These calculated values have been blurred a little, so none is exact

Compound; Symmetry; System; Method; Remark; Result
β-gallium(III) oxide; C2/m; N_O–Zr_Ga complex; approximate HSE06; "N_O–Zr_Ga(+5) may not be converged; the host may rearrange around N_O–Zr_Ga(+5)"; (5+/2+) transition level above the valence band 0.58 eV
bixbyite yttria; -; migration of the Pt interstitial, charge state 0; approximate r2SCAN; -; 3D migration barrier 1.21 eV
α-quartz SiO2; P3221; B on Si's site next to interstitial H; approximate HSE06; -; association energy for neutral pair from neutral constituents (isolated defects minus complex) 5.81 eV
monoclinic zirconium dioxide; -; Al_Zr–Si_Zr complex; approximate HSE06; "the host may rearrange around Al_Zr–Si_Zr(+2); the host may rearrange around Al_Zr(+1)"; association energy for (Al_Zr–Si_Zr)[2+] from Al_Zr[+] + Si_Zr[+] (isolated defects minus complex) 0.8 eV
GaN; P63mc; F migration by the vacancy mechanism, wurtzite, on N's site, paired with a vacancy of N, charge +3; approximate HSE06; The guest and the vacancy have formal charges of one sign, so they may repel, and be kept together only by the definition; energy barrier for migration within the (0 0 1) plane 2.94 eV
wurtzite aluminum nitride; P6_3mc; Hf_Al–V_Al complex; approximate HSE06; -; (+/0) donor level above the valence band 1.13 eV
diamond cubic silicon; -; Ga_Si–Te_Si complex; approximate HSE06; -; (+/0) donor level above the valence band 1.45 eV
4H-SiC; P63mc; Cl on C's site next to N on C's site; approximate HSE06; -; association energy for Fermi energy at the conduction band edge (isolated defects minus complex) 0.31 eV
quartz-type germania; -; Y_Ge–H_i complex; approximate HSE06; Y_Ge can rearrange into a lower defect; association energy for (Y_Ge–H_i)[+] from Y_Ge[0] + H_i[+] (isolated defects minus complex) 0.84 eV
monoclinic HfO2; P21/c; Ti on Hf's site next to a vacancy of Hf; approximate HSE06; "the host may rearrange around Ti_Hf–v_Hf(0); Ti_Hf–v_Hf can rearrange into a lower defect; the host may rearrange around v_Hf(0)"; association energy for neutral pair from neutral constituents (isolated defects minus complex) 0.37 eV
alpha-aluminum oxide; R-3c; Ga_Al–O_i complex; approximate HSE06; "some electrons of Ga_Al–O_i(-4) may be the host's own; Ga_Al–O_i(-4) may not be converged; some electrons of Ga_Al(-2) may be the host's own"; association energy for (Ga_Al–O_i)[4-] from Ga_Al[2-] + O_i[2-] (isolated defects minus complex) 0.17 eV
diamond-cubic Ge; Fd-3m; S on Ge's site next to interstitial F; approximate HSE06; -; association energy for (S_Ge–F_i)[-] from S_Ge[0] + F_i[-] (isolated defects minus complex) 0.35 eV